Estimates for ideal, clean interfaces

We ran ML-r2SCAN+rVV10 on P-6m2 WN(10-12) on Pnma Ni2Si(101) and found that its interface separation energy is 4.5 J m⁻².
When an anti-ThCr2Si2-type La2BiO2(101)/orthorhombic AlInN2(100) [wurtzite (11-20)] junction is calculated with ML-r2SCAN+rVV10 (remark: this method failed a lab check: work of separation), the interface separation energy is 1.8 J m⁻².
We ran ML-r2SCAN+rVV10 on a cubic RuAl(111)/tetragonal Hf3Si2(110) junction and found that its interface separation energy is 5.6 J m⁻².
We ran ML-r2SCAN+rVV10 on an orthorhombic W2C(010)/hexagonal SrPd5(10-10) junction and found that its interface separation energy is 4.2 J m⁻².
We ran ML-r2SCAN+rVV10 on a hexagonal TaSi2(0001)/orthorhombic YGe(010) junction and found that its interface separation energy is 2.9 J m⁻².
We ran ML-r2SCAN+rVV10 on Pnma NiSi(001) on R-3c IrF3(01-12) (remark: this method failed a lab check: work of separation) and found that its interface separation energy is 2.5 J m⁻².
When Pnnm In4Te3(010) on P2/c InTaO4(110) is calculated with ML-r2SCAN+rVV10, the interface separation energy is 0.6 J m⁻².
We ran ML-r2SCAN+rVV10 on a tetragonal TiGa3(001)/CaCu5-type ThIr5(10-10) junction and found that its interface separation energy is 4.3 J m⁻².
When an α-Al(110)/rhombohedral BaTiF6(10-10) junction is calculated with ML-r2SCAN+rVV10 (remark: this method failed a lab check: work of separation), the interface separation energy is 0.5 J m⁻².
When an orthorhombic Mg2SiO4(100)/orthorhombic TlF3(010) junction is calculated with ML-r2SCAN+rVV10, the interface separation energy is 1.3 J m⁻².
When a hexagonal HfB2(0001)/monoclinic V2Se9(110) junction is calculated with ML-r2SCAN+rVV10 (remark: this method failed a lab check: work of separation), the interface separation energy is 3.5 J m⁻².
We ran ML-r2SCAN+rVV10 on a fcc Co(110)/rhombohedral Ga2O3(01-12) junction (remark: this method failed a lab check: work of separation) and found that its interface separation energy is 1.8 J m⁻².
We ran ML-r2SCAN+rVV10 on a tetragonal Ta4N5(001)/rhombohedral AlF3(01-12) junction (remark: this method failed a lab check: work of separation) and found that its interface separation energy is 1 J m⁻².
When a tetragonal SnO2(100)/cubic MgSe2(110) junction is calculated with ML-r2SCAN+rVV10, the interface separation energy is 1 J m⁻².
When an antifluorite Ir2P(111)/tetragonal NiF2(100) junction is calculated with ML-r2SCAN+rVV10 (remark: this method failed a lab check: work of separation), the interface separation energy is 0.6 J m⁻².
We ran ML-r2SCAN+rVV10 on a bcc Li(100)/tetragonal Cr5B3(001) junction and found that its interface separation energy is 2.6 J m⁻².
When a film of Re(0001) on LiCl(001) (rock salt structure) is calculated with ML-r2SCAN+rVV10 (remark: this method failed a lab check: a work of adhesion's change between two substrates), the work of interfacial separation per unit area is 0.3 J m⁻².
When a cubic Nb3Pt(100)/AlB2-type YSi2(10-11) junction is calculated with ML-r2SCAN+rVV10, the interface separation energy is 3.6 J m⁻².
When Pmc21 ScAlN2(100) [wurtzite (11-20)] on R-3m Ba3V2O8(0001) is calculated with ML-r2SCAN+rVV10, the interface separation energy is 1 J m⁻².
We ran ML-r2SCAN+rVV10 on a cubic TiC(100)/cubic Lu2Ti2O7(100) junction (remark: this method failed a lab check: work of separation) and found that its interface separation energy is 1 J m⁻².
When a hexagonal Pd2Ge(10-10)/tetragonal Cs2HgO2(001) junction is calculated with ML-r2SCAN+rVV10 (remark: this method failed a lab check: work of separation), the interface separation energy is 0.5 J m⁻².
We ran ML-r2SCAN+rVV10 on an orthorhombic Ir2Si(001)/AlB2-type ThNi2(10-11) junction and found that its interface separation energy is 4.1 J m⁻².
We ran ML-r2SCAN+rVV10 on a trigonal AgScSe2(10-10)/orthorhombic Ca3SiO(110) junction and found that its interface separation energy is 1.3 J m⁻².
We ran ML-r2SCAN+rVV10 on a tetragonal FePt(101)/hexagonal PtSn(10-10) junction and found that its interface separation energy is 2.2 J m⁻².
We ran ML-r2SCAN+rVV10 on a tetragonal Ta2Si(211)/rhombohedral PdCoO2(0001) junction and found that its interface separation energy is 5.7 J m⁻².
When a film of Ir(001) on TaN-ended Ta2N(11−21) (ε-Fe2N structure) is calculated with ML-r2SCAN+rVV10 (remark: this method has passed no lab check, and failed one on pairs that react), the work of interfacial separation per unit area is 6 J m⁻².
When a cubic Rb2PbCl6(110)/cubic ZrO2(110) junction is calculated with ML-r2SCAN+rVV10, the interface separation energy is 0.4 J m⁻².
When a cubic Ti2C(111)/cubic CsBr(110) junction is calculated with ML-r2SCAN+rVV10 (remark: this method failed a lab check: work of separation), the interface separation energy is 0.7 J m⁻².
When P4/mmm Ba2Nb5O9(001) on R-3c AlF3(11-20) is calculated with ML-r2SCAN+rVV10 (remark: this method failed a lab check: work of separation), the interface separation energy is 1.1 J m⁻².
When a trigonal Ta2C(0001)/trigonal ThCu2P2(0001) junction is calculated with ML-r2SCAN+rVV10 (remark: this method failed a lab check: work of separation), the interface separation energy is 3.2 J m⁻².
When a hexagonal Cd(0001)/tetragonal ZnGeP2(110) junction is calculated with ML-r2SCAN+rVV10 (remark: this method failed a lab check: work of separation), the interface separation energy is 0.9 J m⁻².
We ran ML-r2SCAN+rVV10 on R-3c Ti2O3(11-20) on I4/mmm RbAgO(110) (remark: this method failed a lab check: work of separation) and found that its interface separation energy is 0.4 J m⁻².